Estimates, from a fitted model

Columns: ML-estimated elastic constant C12 [GPa]; ML-estimated bulk modulus [GPa]; ML-estimated characteristic Debye temperature [K]; ML-estimated highest phonon frequency [cm-1]
Rb2AgBiBr6 | 18.4 23.4 140 179
S2Ga (I4/mcm, no. 140) | 13.5 31.4 270 444
V1.5Cr1.5Ge | 81 167 530 322
C3Sb4O12 | 12.1 25.2 280 1394
B2LuNi2Si | 125 182 420 745
CeIn3Ni24Pt3 | 136 176 350 286
Y2Mn2Al3Cu4Sn2 | 60 99 360 316
Cs2TlF3 | 14.1 21.2 140 236
TbTeI | 12.5 21.7 150 174
strontium bromate | 22.7 31.9 260 827
Na3Nb2F13 | 13.6 21.3 270 701
Eu0.1Ca0.9 | 14.6 17.1 200 170
LaGa1.84In0.16 | 41.4 68 300 241
TbTa6 | 110 147 220 199
Mn0.53Ni0.47 | 119 129 410 276
Cs3CdPdCl9 | 10.0 15.7 150 333